# Estimates from a network trained on simulations (not simulated directly)

Within ML-DFT-r2SCAN, amorphous Co-B-Nb alloy (20 at.% B and 7 at.% Nb, balance Co) (remark: a learned potential made the glass) is found to have a density of 8.41 g/cm³.

amorphous As3Se76Te21 was studied in ML-r2SCAN+rVV10 (remark: a learned potential made the glass), where its density equals 4.63 g/cm³.

amorphous Ba80Hf20 oxide was studied in ML-r2SCAN+rVV10 (remark: a learned potential made the glass), where its density equals 6.06 g/cm³.

a-Ge-Se-Ti-Sb (43 at.% Se, 8 at.% Ti and 5 at.% Sb, balance Ge) was studied in ML-r2SCAN+rVV10 (remark: a learned potential made the glass), where its density equals 4.83 g/cm³.

Within ML-r2SCAN+rVV10, amorphous indium tungsten gallium oxide (W/(In+W+Ga) = 0.37, Ga/(In+W+Ga) = 0.19) (remark: a learned potential made the glass) is found to have a density of 6.35 g/cm³.

a-Sb-Se-Te-S (38 at.% Se, 8 at.% Te and 6 at.% S, balance Sb) was studied in ML-r2SCAN+rVV10 (remark: a learned potential made the glass), where its density equals 5.37 g/cm³.

amorphous Au-Ni alloy (43 at.% Ni, balance Au) was studied in ML-DFT-r2SCAN (remark: a learned potential made the glass), where its density equals 14.67 g/cm³.

Within ML-r2SCAN+rVV10, a-In3Se7 (remark: a learned potential made the glass) is found to have a density of 5.25 g/cm³.

amorphous Fe82Sr18 was studied in ML-DFT-r2SCAN (remark: a learned potential made the glass), where its density equals 5.92 g/cm³.

Within ML-DFT-r2SCAN, amorphous Fe29W52P19 (remark: a learned potential made the glass) is found to have a density of 14.02 g/cm³.

Within ML-r2SCAN+rVV10, amorphous In52Fe48 oxide (remark: a learned potential made the glass) is found to have a density of 6.22 g/cm³.

amorphous zirconium barium oxide (Ba/(Zr+Ba) = 0.43) was studied in ML-r2SCAN+rVV10 (remark: a learned potential made the glass), where its density equals 5.29 g/cm³.

a-S-Al-As (28 at.% Al and 19 at.% As, balance S) was studied in ML-r2SCAN+rVV10 (remark: a learned potential made the glass), where its density equals 2.88 g/cm³.

Within ML-r2SCAN+rVV10, amorphous Sb19Ge13Te35S33 (remark: a learned potential made the glass) is found to have a density of 4.64 g/cm³.

Within ML-DFT-r2SCAN, amorphous Co-Fe-Hf alloy (17 at.% Fe and 6 at.% Hf, balance Co) (remark: a learned potential made the glass) is found to have a density of 9.31 g/cm³.

Within ML-r2SCAN+rVV10, a-SiMgON (28.4 at.% Si, 10 at.% Mg, 51.1 at.% O and 10.5 at.% N) (remark: a learned potential made the glass) is found to have a density of 2.63 g/cm³.

Within ML-r2SCAN+rVV10, a-Ge-Te-Se (32 at.% Te and 26 at.% Se, balance Ge) (remark: a learned potential made the glass) is found to have a density of 5.06 g/cm³.

Within ML-r2SCAN+rVV10, amorphous titanium gallium oxide (Ti0.92Ga0.08O1.96) (remark: a learned potential made the glass) is found to have a density of 4.00 g/cm³.

Within ML-r2SCAN+rVV10, amorphous tin magnesium silicon tungsten oxide (Mg/(Sn+Mg+Si+W) = 0.22, Si/(Sn+Mg+Si+W) = 0.22, W/(Sn+Mg+Si+W) = 0.1) (remark: a learned potential made the glass) is found to have a density of 5.15 g/cm³.

a-La-N-Se-Ga (26 at.% N, 24 at.% Se and 22 at.% Ga, balance La) was studied in ML-r2SCAN+rVV10 (remark: a learned potential made the glass), where its density equals 5.74 g/cm³.

Within ML-r2SCAN+rVV10, a-Si-Te-S (38 at.% Te and 13 at.% S, balance Si) (remark: a learned potential made the glass) is found to have a density of 3.66 g/cm³.

amorphous Pb68Ti32 oxynitride with 50% N was studied in ML-r2SCAN+rVV10 (remark: a learned potential made the glass), where its density equals 6.95 g/cm³.

Within ML-r2SCAN+rVV10, amorphous tungsten yttrium boron oxide (Y/(W+Y+B) = 0.3, B/(W+Y+B) = 0.23) (remark: a learned potential made the glass) is found to have a density of 5.25 g/cm³.

amorphous Ba86Al9B5 oxide was studied in ML-r2SCAN+rVV10 (remark: a learned potential made the glass), where its density equals 5.34 g/cm³.

Within ML-r2SCAN+rVV10, amorphous Al88Mo12 oxynitride with 89% N (remark: a learned potential made the glass) is found to have a density of 3.59 g/cm³.

amorphous Mo53Te26La21 oxide was studied in ML-r2SCAN+rVV10 (remark: a learned potential made the glass), where its density equals 5.42 g/cm³.

Within ML-r2SCAN+rVV10, amorphous boron bismuth silicon titanium oxide (Bi/(B+Bi+Si+Ti) = 0.21, Si/(B+Bi+Si+Ti) = 0.13, Ti/(B+Bi+Si+Ti) = 0.08) (remark: a learned potential made the glass) is found to have a density of 4.02 g/cm³.

amorphous Ca52Ti29La19 was studied in ML-DFT-r2SCAN (remark: a learned potential made the glass), where its density equals 2.90 g/cm³.

a-SiBaBAlON (24.4 at.% Si, 8.3 at.% Ba, 5.7 at.% B, 5.2 at.% Al, 22 at.% O and 34.4 at.% N) was studied in ML-r2SCAN+rVV10 (remark: a learned potential made the glass), where its density equals 3.43 g/cm³.

Within ML-r2SCAN+rVV10, amorphous yttrium magnesium germanium oxide (Mg/(Y+Mg+Ge) = 0.37, Ge/(Y+Mg+Ge) = 0.07) (remark: a learned potential made the glass) is found to have a density of 4.52 g/cm³.

a-Se-Sc-Te-Ga (13 at.% Sc, 12 at.% Te and 5 at.% Ga, balance Se) was studied in ML-r2SCAN+rVV10 (remark: a learned potential made the glass), where its density equals 4.54 g/cm³.

Within ML-r2SCAN+rVV10, amorphous niobium tellurium hafnium oxide (Te/(Nb+Te+Hf) = 0.33, Hf/(Nb+Te+Hf) = 0.12) (remark: a learned potential made the glass) is found to have a density of 5.21 g/cm³.